Output of a DFT surrogate for real and hypothetical materials (not calculations).

ML-r2SCAN+rVV10 run on orthorhombic Ca2TeSb [No. 63] finished: Poisson ratio = 0.261
ML-DFT-r2SCAN run on trigonal SrSnTa2O8 [No. 147] finished: vibrational free energy (1000 K) = -260 meV/atom